These calculated values have been blurred a little, so none is exact

rutile TiO2 (P42/mnm), single H interstitial and the Nb-on-Ti substitution side by side by approximate HSE06 (remark: sensitive to the host's soft mode) → binding energy associated with Nb_Ti(+1) + H_i(+1) → Nb_Ti–H_i(+2) -0.05 eV
zinc-blende GaAs (F-43m), V_Ga defect paired with a vacancy left by a missing As atom at nearest-neighbour distance by approximate HSE06 (remark: v_As can rearrange into a lower defect; v_Ga can rearrange into a lower defect) → energy released by the reaction v_As(+1) + v_Ga(0) → v_As–v_Ga(+1) 2.03 eV
Cu2O (Pn-3m), complex of substitutional Mg on the Cu sublattice and a N atom occupying an O site by approximate HSE06 (remark: Mg_Cu–N_O(0) has rearranged away from the named sites) → equilibrium binding energy at mid-gap 1.24 eV
monoclinic ZrO2, Ge-on-Zr substitution immediately neighbouring Sr at a site normally held by Zr by approximate HSE06 (remark: the host may rearrange around Ge_Zr–Sr_Zr(0); the host may rearrange around Sr_Zr(0)) → energy gain upon Ge_Zr(0) + Sr_Zr(0) → Ge_Zr–Sr_Zr(0) 1.38 eV
hafnon (HfSiO4), complex of substitutional silicon on the hafnium sublattice and silicon at a hafnium site by approximate HSE06 → binding energy for Si_Hf(-1) + Si_Hf(-1) → Si_Hf–Si_Hf(-2) 3.05 eV
silicon, Bi on Si's site next to Te on Si's site by approximate HSE06 → binding energy (Fermi level at the valence band's top) -0.92 eV
wurtzite AlN, Sc on Al's site next to Y on Al's site by approximate HSE06 → Fermi-level-dependent binding energy at mid-gap 0.13 eV
A-type La2O3, complex of nitrogen at an oxygen site and a H_i interstitial by approximate HSE06 (remark: the host may rearrange around N_O–H_i(+6); N_O–H_i(+6) may not be converged; the host may rearrange around N_O(+5); N_O(+5) may not be converged) → fixed-charge binding energy for N_O(+5) + H_i(+1) → N_O–H_i(+6) -0.26 eV
alpha-quartz GeO2 (P3121), vacancy left by a missing O atom with a single O vacancy as its nearest neighbour by approximate HSE06 → binding energy for E_F pinned at mid-gap -0.03 eV
crystalline InGaZnO4, with Ga and Zn ordered in rows, 1NN complex of Li on the Zn sublattice with Sn occupying one Ga site by approximate HSE06 → binding energy of the 0 complex 0.53 eV
HfO2 (Pca21), single La atom replacing Hf paired with Y occupying one Hf site at nearest-neighbour distance by approximate HSE06 → binding energy (positive if they attract) (between neutral defects) 1 eV
α-quartz SiO2, Al in place of one Si atom next to substitutional N on the O sublattice by approximate HSE06 → E_B (neutral) 1.71 eV
α-Al2O3 (R-3c), complex of the Hf-on-Al substitution and the Ga-on-Al substitution at nearest-neighbour separation by approximate HSE06 (remark: some electrons of Ga_Al–Hf_Al(-3) may be the host's own; some electrons of Ga_Al(-2) may be the host's own; some electrons of Hf_Al(-2) may be the host's own) → complex binding energy with E_F at the conduction band's bottom 0.5 eV
4H-SiC, C monovacancy immediately neighbouring O at a site normally held by C by approximate HSE06 → binding energy (positive if they attract) (O_C(+2) + v_C(0) → O_C–v_C(+2)) 0.88 eV
wurtzite ZnO (P63mc), hydrogen interstitial beside lithium in place of one zinc atom by approximate HSE06 (remark: Li_Zn probably holds its hole too weakly here) → stabilization energy of the pair in Li_Zn(-1) + H_i(+1) → Li_Zn–H_i(0) 0.92 eV
ceria (CeO2) (Fm-3m), Sc on the Ce site next to a missing O atom by approximate HSE06 (remark: a lower state of Sc_Ce–v_O(0) may be missing; a lower state of v_O(+1) may be missing) → binding energy for Sc_Ce(-1) + v_O(+1) → Sc_Ce–v_O(0) 0.76 eV